ML-r2SCAN+rVV10 with HSE06 band edges gives cubic Rb₂Se (110) covered by tetragonal NbPd₃ (101) (remark: this method failed a lab check) an n-type barrier height of 0.30 eV.

ML-DFT (r2SCAN) gives Sr₂RhC₂ [I4/mmm] a plasma frequency of 3.05 eV.

ML-r2SCAN+rVV10 gives Sc-ended aluminium diboride-structured ScB₂ (112̄1) with a Ru (0001) overlayer (remark: this method failed a lab check) an interface separation energy of 3.25 J m⁻².

ML-DFT (r2SCAN) gives the (112̄2) surface of SnAs₂O₆ [P3̄1m] a surface formation energy of 0.49 J m⁻².